Estimated by a model fitted to DFT

Q: What does surrogate r2SCAN give for interstitial Br atoms carrying total charge +3 in HfSiO4 (space group I41/amd) (zircon-type)?
A: The migration barrier is 1.08 eV.

Q: What does ML-estimated r2SCAN give for Nb in interstitial configuration [0] in C (space group Fd-3m) (diamond-cubic)?
A: The hopping barrier for long-range diffusion is 2.89 eV.